Formula; Space group; Theory; Remark; Result
cubic tin telluride (110) grown on cubic tantalum nitride (100); -; ML-r2SCAN+rVV10; this method failed a lab check; work of separation 1.0 J/m2
SmAgSnS4; Imma; ML-HSE06; -; electronic part of the relative permittivity (εel) 6.6